Machine-learning estimates, not calculations

Calculations on P-3m1 CaI2(0001)/Fm-3m ThO2(111) with surrogate r2SCAN+rVV10 yield a work of separation of 0.26 J/m².

With surrogate r2SCAN+rVV10, we obtain for the interface between TiN(001) and LiYF4(101) (remark: this method failed a lab check: a work of adhesion's change between two substrates) a work of separation of 0.58 J/m².

With surrogate r2SCAN+rVV10, we obtain for P6/mmm HfB2(0001)/Cmcm Y3Ge4(001) a work of separation of 3.69 J/m².

Calculations on P4/mmm SrNb4O6(001)/Im-3m Cr(110) with surrogate r2SCAN+rVV10 yield a work of separation of 1.94 J/m².

With surrogate r2SCAN+rVV10, we obtain for I41md NbAs(101)/I41/amd MoB(001) a work of separation of 3.22 J/m².

With surrogate r2SCAN+rVV10, we obtain for P42/mnm MoO2(101) on P21/m HfSe3(001) (remark: this method failed a lab check: work of separation) a work of separation of 0.79 J/m².

With surrogate r2SCAN+rVV10, we obtain for P21/m Ir4Si5(001)/R-3m KLaO2(10-14) (remark: this method failed a lab check: work of separation) a work of separation of 1.31 J/m².

With surrogate r2SCAN+rVV10, we obtain for Pm-3m Cu3Au(111) on P6/mmm ThIr5(11-21) a work of separation of 3.68 J/m².

Calculations on the interface between TiN(001) and YB-terminated YB2(11−21) with surrogate r2SCAN+rVV10 (remark: this method has passed no lab check, and failed one on pairs that react) yield a work of separation of 1.67 J/m².

With surrogate r2SCAN+rVV10, we obtain for I41/amd ScVO4(110)/R-3m BaGeF6(11-20) a work of separation of 0.38 J/m².

Calculations on R-3m Bi2Te2Se(0001)/P63mc ZnS(0001)A [4H polytype] with surrogate r2SCAN+rVV10 yield a work of separation of 0.35 J/m².

Calculations on P-3m1 Tm2O2S(01-11)/P42/mnm MgF2(100) with surrogate r2SCAN+rVV10 yield a work of separation of 0.81 J/m².

With surrogate r2SCAN+rVV10, we obtain for I4/mmm TiAl3(101)/Fm-3m YH2(111) a work of separation of 1.91 J/m².

With surrogate r2SCAN+rVV10, we obtain for Pmmn Ag3Sn(001)/P63/mmc Ru2B3(10-10) a work of separation of 2.5 J/m².

With surrogate r2SCAN+rVV10, we obtain for Im-3m Cr(110) on P4mm BaTiO3(210) (remark: this method failed a lab check: work of separation) a work of separation of 2.17 J/m².

Calculations on P42/mnm CrO2(101)/P-3m1 CaCd2As2(10-11) with surrogate r2SCAN+rVV10 (remark: this method failed a lab check: work of separation) yield a work of separation of 1.06 J/m².

Calculations on R-3m Ba3As2O8(0001) on R-3 ZnSnF6(01-12) with surrogate r2SCAN+rVV10 yield a work of separation of 0.35 J/m².

Calculations on P-62m SrAs(10-10)/C2/m BiS2(10-1) with surrogate r2SCAN+rVV10 yield a work of separation of 1.24 J/m².

With surrogate r2SCAN+rVV10, we obtain for I4/mcm CuAl2(211)/Fm-3m PtSn2(110) a work of separation of 1.76 J/m².

Calculations on Ca(111) on Mo-ended SrMoO3(001) (cubic perovskite structure) with surrogate r2SCAN+rVV10 (remark: this method has passed no lab check, and failed one on pairs that react) yield a work of separation of 2.15 J/m².

Calculations on Pm-3m SrMg(110)/R-3m B6P(10-11) with surrogate r2SCAN+rVV10 (remark: this method failed a lab check: work of separation) yield a work of separation of 2.41 J/m².

With surrogate r2SCAN+rVV10, we obtain for Fm-3m HfC(100)/P4/mmm Sr2Nb5O9(001) a work of separation of 1.24 J/m².

With surrogate r2SCAN+rVV10, we obtain for Fm-3m Co2MnGa(100) on Pm-3m HoRh(110) a work of separation of 3.59 J/m².

With surrogate r2SCAN+rVV10, we obtain for Pm-3m YbIn(111)/F-43m InSb(100) (remark: this method failed a lab check: work of separation) a work of separation of 1.45 J/m².

Calculations on Pnma Ca2Si(011)/R-3m Ba2NF(0001) with surrogate r2SCAN+rVV10 yield a work of separation of 0.8 J/m².

With surrogate r2SCAN+rVV10, we obtain for P6/mmm BaAg5(10-10)/Immm Nb3B4(001) a work of separation of 2.66 J/m².

With surrogate r2SCAN+rVV10, we obtain for Nb(110) on MgCO3(10−14) (calcite structure) (remark: this method failed a lab check: a work of adhesion's change between two substrates) a work of separation of 0.75 J/m².

Calculations on Fd-3m ZrMo2(111)/R-3m SmSI(0001) with surrogate r2SCAN+rVV10 (remark: this method failed a lab check: work of separation) yield a work of separation of 0.92 J/m².

Calculations on P63/mmc Na3Sb(10-10)/F-43m BeS(110) with surrogate r2SCAN+rVV10 yield a work of separation of 0.43 J/m².

With surrogate r2SCAN+rVV10, we obtain for P63/mmc PtSn(10-10)/Pnma ZrGe(110) a work of separation of 2.08 J/m².

Calculations on Pm-3m MgPd(110)/P63/mmc BN(0001) with surrogate r2SCAN+rVV10 (remark: this method failed a lab check: work of separation) yield a work of separation of 0.37 J/m².

With surrogate r2SCAN+rVV10, we obtain for P63mc InN(10-10)/Pnnm RuP2(010) a work of separation of 2.04 J/m².